ML-DD-RSH-CAM gives a substitutional W impurity at the Nb site in NbON (niobium oxynitride) (P21/c, monoclinic) (remark: further charges may be stable) a transition level above valence band (0/-1) of 2.83 eV.
ML-r2SCAN with HSE06 band edges gives Sb on Te's site in Ba2Te3O8 (C2/m) (remark: further charges may be stable) a transition level above valence band (0/-1) of 1.64 eV.
ML-r2SCAN with HSE06 band edges gives a substitutional Si impurity at the O site in K2CO3 (dipotassium carbonate) (C2/c, monoclinic) (remark: further charges may be stable) a transition level above valence band (0/-1) of 3.91 eV.
ML-r2SCAN with HSE06 band edges predicts that a substitutional F impurity at the Se site in ullmannite-type BiIrSe (remark: further charges may be stable) has a transition level above valence band (0/-1) of 1.04 eV.
ML-HSE06 predicts that Y on Ga's site in InGa7N8 (F-43m) (remark: further charges may be stable) has a transition level above valence band (0/-1) of 3.37 eV.
ML-HSE06 predicts that a substitutional Li impurity at the Sc site in YBiSc2S6 (R3, rhombohedral) (remark: further charges may be stable) has a transition level above valence band (0/-1) of 0.22 eV.
ML-HSE06 gives Ca on Y's site in YF3 (P63/m) (remark: further charges may be stable) a transition level above valence band (0/-1) of 1.45 eV.
ML-r2SCAN with HSE06 band edges predicts that a substitutional Ir impurity at the N site in InGa2N3 (Cmc21, orthorhombic) (remark: further charges may be stable) has a transition level above valence band (0/-1) of 1.87 eV.